# Estimates from a network trained on simulations for materials that may not exist (not first-principles results)

Calculations on Ta0.5Si0.28Hf0.22O2.25 glass with ML-r²SCAN with HSE06's shift (remark: a learned potential made the glass; this method failed a lab check) yield a predicted Tauc bandgap Eg of 4.98 eV. Calculations on Y0.7Ti0.23Al0.07O1.615 glass with ML-r²SCAN with HSE06's shift (remark: a learned potential made the glass; this method failed a lab check) yield a predicted Tauc bandgap Eg of 4.59 eV. Calculations on Si0.8Ge0.2OxNy glass (N/(N+O) = 0.48) with ML-r²SCAN with HSE06's shift (remark: a learned potential made the glass; this method failed a lab check) yield a predicted Tauc bandgap Eg of 4.43 eV. With ML-r²SCAN with HSE06's shift, we obtain for amorphous La73Ni27 oxide (remark: a learned potential made the glass; this method failed a lab check) a predicted Tauc bandgap Eg of 4.19 eV.